These notes report only estimates from a machine-learned model of what the named methods would give, not calculations or measurements. Some random noise has been added.

The surrogate DFT-HSE06 functional places the binding energy of the complex (positive if bound) for neutral pair from neutral constituents for the O(Se)–As(Se) pair in zinc monoselenide at 0.32 eV.
The pairing energy for neutral pair from neutral constituents (> 0 is attractive) for a complex of a substitutional Sb impurity at the O site and the Ti interstitial in θ-aluminium oxide, according to surrogate DFT-HSE06, is 3.8 eV.
Surrogate DFT-HSE06 puts the binding energy E_b for neutral pair from neutral constituents (energy cost of separating the pair) for a complex of substitutional H on the O site and substitutional Ti on the Ge site (H_O–Ti_Ge) in tetragonal GeO2 at 0.0 eV.
The table lists the surrogate DFT-HSE06 E_bind (neutral defects, positive means attraction) for a vacancy of S next to Br on S's site in 2H-MoS2 (P63/mmc) as 1.05 eV.
Surrogate DFT-HSE06 predicts the pair binding energy (positive = bound) for neutral pair from neutral constituents for the Se-F pair (Se_O–F_i) in θ-alumina (No. 12) to be about -0.22 eV.
According to surrogate DFT-HSE06, the complex binding energy for neutral pair from neutral constituents (> 0 is attractive) for the Se_{P}–Ta_{Ga} center in 3C-gallium phosphide equals 0.1 eV.
